These calculated values have been blurred a little, so none is exact

HfO2 (space group Pca21), Si on Hf's site next to interstitial O; approximate HSE06 (remark: the host may rearrange around O_i(+2)); E_bind (Si_{Hf}⁰ + Oᵢ⁺² → (Si_{Hf}–Oᵢ)⁺², energy released on pairing): 1.32 eV